# Learned estimates of DFT results for materials that may not exist

Calculations on CrNb2B4 (Immm) with ML-GGA-PBEsol yield a shear modulus of elasticity of 218 GPa.
Calculations on a Re_{O} center in monoclinic YMo2SbO9 (C2/c) with ML-r2SCAN with HSE06 band edges (remark: further charges may be stable) yield a (0/-) CTL above the VBM of 3.12 eV.
Calculations on Tb on 4H-SiC(000-1) with ML-r2SCAN with HSE06 band edges (remark: this method failed a lab check; 4f levels left out) yield a barrier height Φ_Bn of 2.23 eV.
Calculations on rhombohedral Pt4Zn3In (R-3m) with ML-r2SCAN meta-GGA yield a shear modulus of elasticity of 43.0 GPa.
With an ML model of a learned potential, we obtain for melt-quenched amorphous Ge14As79Sb7 a ρ of 4.79 g cm⁻³.
With ML-HSE06 + SOC, we obtain for the GaAs/Al0.75Ga0.25As0.5P0.5 interface, strained to GaAs (001) (remark: this method failed a lab check) a band offset VBM(GaAs) − VBM(Al0.75Ga0.25As0.5P0.5) of 0.60 eV.
Calculations on Al0.75Ga0.25As/GaAs on InP(001) with ML-HSE06 + SOC (remark: this method failed a lab check) yield a band offset VBM(Al0.75Ga0.25As) − VBM(GaAs) of -0.43 eV.
Calculations on orthorhombic Nd3AlO6 (Cmc21) with ML-DD-r2SCANH with spin-orbit coupling (remark: 4f levels left out) yield an estimated energy band gap of 6.88 eV.
Calculations on a Zn_{Sc} center in orthorhombic ScOCl (Pmmn) with ML-HSE06 hybrid DFT (remark: further charges may be stable) yield a (0/-) CTL above the VBM of 0.83 eV.
With ML-r2SCAN+rVV10 with HSE06 band edges, we obtain for Na(110) in contact with CaO(110) (rock salt type) a barrier height Φ_Bn of 1.45 eV.
Calculations on orthorhombic SrPbGeO4 (P212121) with ML-r2SCAN meta-GGA yield an electronic part of the relative permittivity (ε_el) of 3.96.
With ML-r2SCAN meta-GGA, we obtain for PdSn on β-Ga2O3(001) a specific interfacial energy of 1.53 J m⁻².
Calculations on AgIn(BF4)2 (P-3) with ML-HSE06 hybrid DFT (remark: without LO-TO splitting) yield a highest phonon wavenumber at q = 0 (without LO–TO splitting) of 1091 cm⁻¹.
Calculations on monoclinic Ca6SbN3 (P21/m) with ML-HSE06 hybrid DFT yield an estimated energy band gap of 1.23 eV.
Calculations on monoclinic TlScGeS4 (P21) with ML-r2SCANh (remark: without LO-TO splitting) yield a highest phonon wavenumber at q = 0 (without LO–TO splitting) of 429 cm⁻¹.
With ML-r2SCAN+rVV10, we obtain for Pb3Bi2Te6 (2L) (remark: this method failed a lab check) a separation work of 0.316 J m⁻².